Machine-learning estimates, not calculations

According to estimated r²SCAN+rVV10, P6/mmm HfB2(10-11) on P63/mmc Ta2AlC(0001) has a work of separation of 4.82 J/m².
According to estimated r²SCAN+rVV10, WC-type ZrTe(10-10) deposited on kagome CoSn(0001) has a work of separation of 1.22 J/m².
At the estimated r²SCAN+rVV10 level, orthorhombic Cu2GeTe3(010) deposited on monoclinic HfS3(001) (remark: this method failed a lab check: work of separation) shows a work of separation of 0.24 J/m².
At the estimated r²SCAN+rVV10 level, rhombohedral Pt2Te3(0001) deposited on TiSi2(010) [Cmcm] shows a work of separation of 1.55 J/m².
According to estimated r²SCAN+rVV10, orthorhombic YSi(001) deposited on tetragonal SrHBr(001) (remark: this method failed a lab check: work of separation) has a work of separation of 0.39 J/m².
According to estimated r²SCAN+rVV10, Fm-3m GeTe(100) on P-1 Nb2Se9(010) has a work of separation of 0.59 J/m².
At the estimated r²SCAN+rVV10 level, cubic CaF2(110) deposited on CaFe2O4-type SrIn2O4(001) shows a work of separation of 1.13 J/m².
According to estimated r²SCAN+rVV10, hexagonal Zr5Al3C(0001) deposited on cubic Na2S(111) (remark: this method failed a lab check: work of separation) has a work of separation of 1.41 J/m².
According to estimated r²SCAN+rVV10, β′-NbRu(101) deposited on hexagonal LaCu2(10-11) has a work of separation of 2.82 J/m².
At the estimated r²SCAN+rVV10 level, CsCl-type NdZn(100) deposited on fcc Cu(100) shows a work of separation of 2.92 J/m².
According to estimated r²SCAN+rVV10, rock-salt ThP(100) deposited on CrB-type TaB(010) has a work of separation of 2.98 J/m².
According to estimated r²SCAN+rVV10, Pa-3 CuS2(100) on Pm-3m PbTiO3(100) (remark: this method failed a lab check: work of separation) has a work of separation of 0.82 J/m².
At the estimated r²SCAN+rVV10 level, the TiN(001)–Pt3Sn(111) interface (remark: this method has passed no lab check, and failed one on pairs that react) shows a work of separation of 2.12 J/m².
At the estimated r²SCAN+rVV10 level, I4/mmm MoSi2(110) on Cmcm NbB(010) shows a work of separation of 4.59 J/m².
According to estimated r²SCAN+rVV10, B2 YAg(100) deposited on trigonal Mg3Nb6O11(11-20) (remark: this method failed a lab check: work of separation) has a work of separation of 2.73 J/m².
According to estimated r²SCAN+rVV10, α-Al(100) deposited on hexagonal WN(10-10) has a work of separation of 2.14 J/m².